ML estimates for known or invented materials (not first-principles results)

Mg3Si4Ni3Ru2O18 (space group Pmm2) by ML-DFT-r2SCAN → rigidity modulus 66 GPa
Y2Ag6O2Br7Cl (space group P4mm) by ML-DFT-r2SCAN → rigidity modulus 13.2 GPa